Estimates only: a machine-learned model predicted what each named method would give, and no value below is a calculation or measurement. Some random noise has been added.

In the ML-predicted r2SCAN meta-GGA description of a single C atom replacing Si placed at the Ni2Si-on-SiGe(100) interface (remark: an idealized interface), the interfacial segregation energy (energy at the preferred interface site, taking the semiconductor interior as zero) is -0.4 eV.
The predicted interfacial segregation energy (energy at the preferred interface site, taking the semiconductor interior as zero) for interstitial Au at the buried interface of amorphous Si0.2Ti0.8O2-covered SiGe(100) (remark: an idealized interface; a learned potential made the glass), using ML-predicted r2SCAN meta-GGA, is -0.81 eV.
The segregation energy (final minus initial energy as the dopant leaves the semiconductor interior for the best interface site) obtained with ML-predicted r2SCAN meta-GGA for the Te-on-Si substitution at the interface of Si(100) with an overlayer of Mo3Ge (A15) (remark: an idealized interface) is -2.47 eV.
The ML-predicted r2SCAN meta-GGA data give the segregation energy per atom (most stable interface position minus a position inside the semiconductor) for a single F interstitial in the interfacial region of YB2/Si(100) (remark: an idealized interface) as -2.7 eV.
Modelling As on the Si sublattice at the SiGe(100) face beneath a layer of ScGe (CrB type) (remark: an idealized interface) with ML-predicted r2SCAN meta-GGA, one finds that the dopant segregation energy (positive if the dopant prefers the semiconductor interior to every interface site) is -0.5 eV.
For the bulk-to-interface transfer energy (dopant energy at the best interface site minus that in the semiconductor) for N on a host lattice site located at the SiGe(100)/WSi2 boundary (remark: an idealized interface), the ML-predicted r2SCAN meta-GGA value is -1.06 eV.
The entry for the Pd interstitial at the interface that Ge(100) forms with NiSi (remark: an idealized interface) records the ML-predicted r2SCAN meta-GGA segregation energy (energy change on moving the dopant from inside the semiconductor to its most stable interface site) as about -2.00 eV.
This section concerns Mg substituting for Ge in the interfacial region of V/Ge(100) (remark: an idealized interface), whose segregation energy (energy change on moving the dopant from inside the semiconductor to its most stable interface site) in ML-predicted r2SCAN meta-GGA is -2.08 eV.
If ML-predicted r2SCAN meta-GGA is used for a substitutional P atom sitting between the Pt2Si film and the Si(111) surface (remark: an idealized interface), the resulting energy of segregation (dopant at the optimal interface site minus dopant in the semiconductor) is -0.77 eV.
As for an interstitial W atom at the Si(110) face beneath a layer of PtAl2 (remark: an idealized interface), the segregation energy (minimum dopant energy over interface sites minus its energy within the semiconductor) with ML-predicted r2SCAN meta-GGA comes out at -3.5 eV.
The ML-predicted r2SCAN meta-GGA dopant segregation energy (positive if the dopant prefers the semiconductor interior to every interface site) for a single C interstitial where amorphous Ta0.7Ga0.3O2.2 meets Si(100) (remark: an idealized interface; a learned potential made the glass) is about -3.17 eV.
Here the energy of segregation (dopant at the optimal interface site minus dopant in the semiconductor) for the Ni interstitial at an interface site in the PtAl2/Ge(100) stack (remark: an idealized interface) is given by ML-predicted r2SCAN meta-GGA as -1.8 eV.
The ML-predicted r2SCAN meta-GGA prediction for the energy of segregation (dopant at the optimal interface site minus dopant in the semiconductor) of Be occupying one Si site sitting between the RhSn (relaxed from COD 1538742) film and the Si(111) surface (remark: an idealized interface) is -1.98 eV.
Note that the ML-predicted r2SCAN meta-GGA solute segregation energy (energy with the dopant at its preferred interface site less that with it in the semiconductor) for the amorphous Al2O3/Si(100) heterointerface hosting Mo at an interstitial site (remark: an idealized interface; a learned potential made the glass) is about 0.2 eV.
When one Be atom in place of a host Si atom at the interface of SiGe(100) with an overlayer of Ti (remark: an idealized interface) is treated with ML-predicted r2SCAN meta-GGA, the segregation energy per atom (most stable interface position minus a position inside the semiconductor) is -0.94 eV.
When the In_Si substitutional defect at the Si(111) face beneath a layer of Sb (remark: an idealized interface) is treated with ML-predicted r2SCAN meta-GGA, the dopant segregation energy (best interface site relative to the semiconductor interior, negative if the interface is preferred) is about -1.2 eV.
